# A fitted model's guesses for possibly hypothetical materials

Pd₂NiLa₆ (112̄0) (P6̄2m) by ML-RPBE -> adsorption energy of H by RPBE -0.75 eV
P63/mmc Hf(0001) on Fm-3m NaCl(110) by ML-r2SCAN+rVV10 with HSE06 band edges (remark: this method failed a lab check) -> electron barrier 1.14 eV
InTa₈Pa₇Ba₇O₄₆ (P3̄1c) by ML-HSE06 with spin-orbit coupling where it matters, over all directions -> electron effective mass 17.5 electron masses
Sc3PSe3 (P21/m) by ML-r2SCAN+rVV10 -> shear modulus 41.9 GPa